* two-layer ThNI: ML-r²SCAN+rVV10 (remark: this method failed a lab check) work of separation 0.277 J/m²
* a-HfSiO$_4$ with a Pt$_3$Cu overlayer: ML-r2SCAN (remark: a learned potential made the glass; this method failed a lab check) effective work function 5.24 eV